Surrogate-model predictions

surrogate r2SCAN+rVV10 predicts that the Mo-terminated Mo3Si (001) (A15 type)–Ni (111) interface (remark: this method has passed no lab check, and failed one on pairs that react) has a work of separation of 3.89 J/m².

surrogate r2SCAN+rVV10 gives a film of orthorhombic Ru5Si3 (110) on cubic ScPt (110) a work of separation of 3.63 J/m².